About these data: all values are estimated by a machine-learned model of the named method and are neither calculated nor measured. Some random noise has been added.

The E_bind for neutral pair from neutral constituents (energy cost of separating the pair) that ML-estimated HSE06 assigns to a pair made of sodium at an interstitial site and a substitutional copper impurity at the tin site in tetragonal SnO is 2.1 eV.
In this work, the segregation energy for C occupying one Ge site at an interface site in the YGa/Ge (001) stack (remark: an idealized interface) at the ML-estimated r2SCAN level is -0.68 eV.
Note that the ML-estimated r2SCAN separation energy per unit area (after relaxation, impurity kept on the side that minimizes the energy) for an interface holding 1.10 ML of O between Au (001) and Ni2B (112) (remark: not checked against measurements) is about 0.56 J/m².
The segregation energy (dopant energy at the best interface site minus that inside the semiconductor) for Sb occupying one Ge site at the plane of contact between Rh (fcc) and Ge (001) (remark: an idealized interface), according to ML-estimated r2SCAN, is about -1.24 eV.
In ML-estimated r2SCAN, the energy of segregation (dopant at the optimal interface site minus dopant in the semiconductor) associated with a substitutional Al atom in the interfacial region of Sn (white tin)/SiGe (110) (remark: an idealized interface) is -0.4 eV.
